Estimates for ideal, clean interfaces

Compound & Method & Remark & Work of separation [J m⁻²] \\
\hline
SnO₂(101) covered by Al₄C₃(0001) & surrogate r2SCAN+rVV10 & - & 1.71 \\
Sr(0001) covered by TmAu(111) & surrogate r2SCAN+rVV10 & - & 1.69 \\
TaTe₂(201̄) covered by CoAl(110) & surrogate r2SCAN+rVV10 & - & 1.12 \\
HoS(100) covered by TiW(111) [bcc (111)] & surrogate r2SCAN+rVV10 & - & 2.35 \\
NiAl(110) covered by InBi(102) & surrogate r2SCAN+rVV10 & - & 1.39 \\
NiMnSb(111) covered by CoSi(110) & surrogate r2SCAN+rVV10 & - & 3.31 \\
Fm-3m NdSe(100) on I4/mcm TiSb2(101) & surrogate r2SCAN+rVV10 & - & 1.34 \\
I4/mmm Pt2Si(101) on I-42d AgGaSe2(101) & surrogate r2SCAN+rVV10 & this method failed a lab check: work of separation & 1.24 \\
BaSiO₃(001) covered by MnPd(110) & surrogate r2SCAN+rVV10 & this method failed a lab check: work of separation & 0.85 \\
BaNb₂O₆(010) covered by V₂AlC(0001) & surrogate r2SCAN+rVV10 & this method failed a lab check: work of separation & 2.13 \\
TiPtSn(110) covered by CuSe₂(101) & surrogate r2SCAN+rVV10 & this method failed a lab check: work of separation & 2.1 \\
Bi₂Te₂Se(0001) covered by Bi₂Ru₂O₇(111) & surrogate r2SCAN+rVV10 & this method failed a lab check: work of separation & 0.54 \\
Ti₂AlN(0001) covered by Ta₂N(0001) & surrogate r2SCAN+rVV10 & - & 6.83 \\
TiAl(101) covered by NbGa₃(101) & surrogate r2SCAN+rVV10 & - & 3.27 \\
Sc(0001) in contact with Ta-terminated Ta₂N(101̄1) & surrogate r2SCAN+rVV10 & this method has passed no lab check, and failed one on pairs that react & 3.99 \\
YNi₂(100) covered by TaP(001) & surrogate r2SCAN+rVV10 & - & 3.91 \\
Mo(110) in contact with Sr-terminated SrSnO₃(010) & surrogate r2SCAN+rVV10 & this method failed a lab check: a work of adhesion's change between two substrates & 1.25 \\
Pm-3m LuMg(100) on Pmmn Cu3Sn(001) & surrogate r2SCAN+rVV10 & - & 2.67 \\
P63/mcm Sc5Ge3(10-10) on P42/mnm SnO2(100) & surrogate r2SCAN+rVV10 & this method failed a lab check: work of separation & 5.12 \\
CoF₂(100) covered by Cu₂GeSe₃(010) & surrogate r2SCAN+rVV10 & - & 0.37 \\
I4/mmm MoSi2(101) on P-3m1 TiTe2(0001) & surrogate r2SCAN+rVV10 & - & 0.76 \\
Nb(110) in contact with YF₃(111) & surrogate r2SCAN+rVV10 & this method failed a lab check: a work of adhesion's change between two substrates & 0.95 \\
Cmcm CrB(021) on Immm Li2PdO2(011) & surrogate r2SCAN+rVV10 & this method failed a lab check: work of separation & 2.71 \\
AlSb(111)A covered by Ti₂AlC(0001) & surrogate r2SCAN+rVV10 & this method failed a lab check: work of separation & 2.89 \\